1. amorphous As$_{0.35}$Sb$_{0.37}$S$_{0.28}$: ML-r2SCAN+rVV10 (remark: a learned potential made the glass) elastic modulus 27 GPa
2. amorphous La$_{0.36}$Sr$_{0.34}$Zr$_{0.3}$O$_{1.48}$: ML-r2SCAN+rVV10 (remark: a learned potential made the glass) elastic modulus 78 GPa
3. amorphous Sn$_{0.72}$La$_{0.16}$Zn$_{0.12}$O$_{1.8}$: ML-r2SCAN+rVV10 (remark: a learned potential made the glass) elastic modulus 114 GPa
4. amorphous Zr$_{0.52}$Ta$_{0.35}$P$_{0.13}$O$_{2.24}$: ML-r2SCAN+rVV10 (remark: a learned potential made the glass) elastic modulus 101 GPa